Rough figures, taken from calculations and perturbed at random.

What does approximate HSE06 hybrid DFT give for the segregation energy (from the interior of Si0.75Ge0.25) of antimony substituted for germanium or silicon at the interface of Si$_{0.75}$Ge$_{0.25}$ grown on Si(001) (1.69×10¹⁴ per cm²) (remark: the alloy is an ordered stand-in)? -0.05 eV.
In the approximate HSE06 hybrid DFT description of Al- or Ga-site Sc at the Al$_{0.5}$Ga$_{0.5}$As-on-GaAs(001) interface (1.56×10¹⁴ per cm²), the segregation energy (from the interior of Al0.5Ga0.5As) is 0.0 eV.
If approximate r2SCAN meta-GGA is used for interstitial sodium at the interface of GaAs grown on (110)-oriented germanium (1.46×10¹⁴ per cm²), the resulting segregation energy (from the interior of Ge) is about -0.13 eV.
If approximate r2SCAN meta-GGA is used for interstitial hydrogen at the interface of Si$_{0.75}$Ge$_{0.25}$ grown on (001)-oriented silicon (1.69×10¹⁴ per cm²) (remark: the alloy is an ordered stand-in), the resulting segregation energy (from the interior of Si) is about 0.1 eV.
In the case of interstitial sodium at the interface of GaAs grown on (110)-oriented germanium (1.46×10¹⁴ per cm²), the segregation energy (from the interior of Ge) from approximate r2SCAN meta-GGA is about -0.1 eV.
The segregation energy (from the interior of Ge) for O as an interstitial at the interface of Ge on Si0.25Ge0.75(001) (0.79×10¹⁴ per cm²) (remark: the alloy is an ordered stand-in), according to approximate r2SCAN meta-GGA, is about -1.8 eV.
Note on interstitial fluorine at the interface of Si$_{0.5}$Ge$_{0.5}$ grown on (110)-oriented silicon (1.19×10¹⁴ per cm²) (remark: the alloy is an ordered stand-in): segregation energy (from the interior of Si0.5Ge0.5) with approximate HSE06 hybrid DFT is -0.02 eV.
Estimated segregation energy (from the interior of Ge) for a substitutional Zn impurity (Ge or Si site) at the Ge-on-Si(001) interface (0.84×10¹⁴ per cm²) (approximate r2SCAN meta-GGA): about 0.26 eV.
For the segregation energy (from the interior of GaSb) of Bi substituting for Sb at the InAs/GaSb(001) heterointerface (1.33×10¹⁴ per cm²), approximate r2SCAN meta-GGA yields 0.05 eV.
Density functional theory with approximate r2SCAN meta-GGA puts the segregation energy (from the interior of GaAs) for Be in place of Al or Ga at the interface of AlAs on GaAs(001) (1.56×10¹⁴ per cm²) at about 0.02 eV.
In this work, the segregation energy (from the interior of Si0.75Ge0.25) for Ga in place of Ge or Si at the interface of Si on Si0.75Ge0.25(001) (1.66×10¹⁴ per cm²) (remark: the alloy is an ordered stand-in) at the approximate HSE06 hybrid DFT level is about 0.03 eV.
Based on approximate HSE06 hybrid DFT, the segregation energy (from the interior of In0.5Ga0.5P) for Sb in place of P at the interface of In0.5Al0.5P on In0.5Ga0.5P(001) (1.55×10¹⁴ per cm²) is estimated at 0.02 eV.
